Surrogate-model predictions

According to ML-r2SCAN+rVV10, ScGe (010) grown on zinc-blende BN (110) (remark: this method failed a lab check: work of separation) has a work of separation per unit area of 1.85 J m⁻². According to ML-r2SCAN+rVV10, La$_{2}$Si$_{2}$O$_{7}$ (011) grown on InGaP$_{2}$ (112) [zincblende (110)] has a work of separation per unit area of 0.78 J m⁻². At the ML-r2SCAN+rVV10 level, NbAs$_{2}$ (001) grown on IrO$_{2}$ (100) shows a work of separation per unit area of 4.09 J m⁻². According to ML-r2SCAN+rVV10, Au (111) grown on NaErS$_{2}$ (0001) (remark: this method failed a lab check: work of separation) has a work of separation per unit area of 0.45 J m⁻². According to ML-r2SCAN+rVV10, PtGe$_{2}$ (010) grown on LiPd (10$\bar{1}$1) has a work of separation per unit area of 2.37 J m⁻². At the ML-r2SCAN+rVV10 level, Mo$_{3}$Si (111) grown on Rh$_{2}$P (111) shows a work of separation per unit area of 4.25 J m⁻². According to ML-r2SCAN+rVV10, Pm-3n V3Ge(100) on I4/m Nb5Se4(100) has a work of separation per unit area of 2.43 J m⁻². According to ML-r2SCAN+rVV10, R-3m SrSn2As2(0001) on P-3m1 SrZn2P2(0001) (remark: this method failed a lab check: work of separation) has a work of separation per unit area of 0.79 J m⁻². At the ML-r2SCAN+rVV10 level, hexagonal YSi$_{2}$ (10$\bar{1}$1) grown on Ir$_{3}$Si (001) shows a work of separation per unit area of 4.42 J m⁻². According to ML-r2SCAN+rVV10, Ru$_{5}$Si$_{3}$ (010) grown on TcP$_{3}$ (100) (remark: this method failed a lab check: work of separation) has a work of separation per unit area of 3.41 J m⁻². At the ML-r2SCAN+rVV10 level, CoSn (0001) grown on CdTe (111)B (remark: this method failed a lab check: work of separation) shows a work of separation per unit area of 1.64 J m⁻². At the ML-r2SCAN+rVV10 level, MgCu$_{2}$ (110) grown on NiAl (110) shows a work of separation per unit area of 3.05 J m⁻².